Surrogate-model predictions for real and hypothetical materials.

ML-r2SCAN run on Ag₂PdCa₈ in Cm, no. 8 finished: states at the Fermi level = 0.74 per eV per atom
ML-r2SCAN run on ZnCu₃Pd in C2/m, no. 12 finished: states at the Fermi level = 0.300 per eV per atom
ML-r2SCAN run on AuPtRuSc in Pmmm, no. 47 finished: states at the Fermi level = 0.708 per eV per atom
ML-r2SCAN run on MnCuO₄ in P2₁/c, no. 14 finished: states at the Fermi level = 0.135 per eV per atom
ML-r2SCAN run on Ag₂ZnAlSc₂La₂ in P2/m, no. 10 finished: states at the Fermi level = 0.77 per eV per atom
ML-r2SCAN run on RuVTaTi in P4mm, no. 99 finished: states at the Fermi level = 0.665 per eV per atom
ML-r2SCAN run on Ga₄Pd₄CrZr₂ in Pm, no. 6 finished: states at the Fermi level = 0.433 per eV per atom
ML-r2SCAN run on Mg₈TaCe₂ in P4/mmm, no. 123 finished: states at the Fermi level = 0.72 per eV per atom
ML-r2SCAN run on Pt₃Bi₃Ga₈Tb₃La₃ in F4̄3m, no. 216 finished: states at the Fermi level = 0.345 per eV per atom
ML-r2SCAN run on NbTmSi in P4/nmm, no. 129 finished: states at the Fermi level = 0.388 per eV per atom
ML-r2SCAN run on Mn₃NaO₄ in Pm3̄n, no. 223 finished: states at the Fermi level = 0.144 per eV per atom
ML-r2SCAN run on Sn₂Tm₅C₃ in Cmcm, no. 63 finished: states at the Fermi level = 0.240 per eV per atom
ML-r2SCAN run on ZnIrTl in Pbcm, no. 57 finished: states at the Fermi level = 0.361 per eV per atom
ML-r2SCAN run on Al₄CoMn₃ in Im3̄m, no. 229 finished: states at the Fermi level = 0.422 per eV per atom
ML-r2SCAN run on CrVB in Cmcm, no. 63 finished: states at the Fermi level = 0.393 per eV per atom
ML-r2SCAN run on Al₆Cu₅Rh in Cmmm, no. 65 finished: states at the Fermi level = 0.189 per eV per atom